Estimated by a model fitted to DFT

Task: estimate the surrogate r2SCAN+rVV10 result for R-3m PtTe(0001) on F-43m CuBr(111)A (remark: this method failed a lab check: work of separation).
Answer: work of separation 0.64 J/m²

Q: What does surrogate r2SCAN+rVV10 give for CuZn(110) on Y-ended YB2(0001) (aluminium diboride structure) (remark: this method has passed no lab check, and failed one on pairs that react)?
A: The work of separation is 2.61 J/m².